Surrogate-model predictions

Nb3Si2(100) covered by tetragonal MoO2(001)
functional: surrogate r2SCAN+rVV10
work of separation: 3.51 J/m²

Na4OI2(001) covered by RuO2(110)
functional: surrogate r2SCAN+rVV10
remark: this method failed a lab check: work of separation
work of separation: 0.58 J/m²

Gd2BiO2(101) covered by K(110)
functional: surrogate r2SCAN+rVV10
work of separation: 0.93 J/m²

ZnAs(010) covered by FePt(101)
functional: surrogate r2SCAN+rVV10
remark: this method failed a lab check: work of separation
work of separation: 1.93 J/m²

Pm-3m TbHg(100) on P63/mcm Ta5N6(0001)
functional: surrogate r2SCAN+rVV10
work of separation: 3.32 J/m²

Pm-3n V3Sn(110) on Pm-3n Mo3Si(110)
functional: surrogate r2SCAN+rVV10
work of separation: 6.79 J/m²

BaZnO2(0001) covered by TiAl(101)
functional: surrogate r2SCAN+rVV10
remark: this method failed a lab check: work of separation
work of separation: 2.39 J/m²

Ta2GaC(0001) covered by TiTc(110)
functional: surrogate r2SCAN+rVV10
work of separation: 5.64 J/m²

Pm-3m TaIr3(100) on R-3m RbSmS2(11-20)
functional: surrogate r2SCAN+rVV10
remark: this method failed a lab check: work of separation
work of separation: 2.08 J/m²

TaS2(0001) covered by ScPt3(111)
functional: surrogate r2SCAN+rVV10
work of separation: 2.15 J/m²

NbP(001) covered by Mo3B2(100)
functional: surrogate r2SCAN+rVV10
work of separation: 4.38 J/m²

P-62m Pd2Si(11-21) on C2/m NbSb2(10-1)
functional: surrogate r2SCAN+rVV10
work of separation: 1.64 J/m²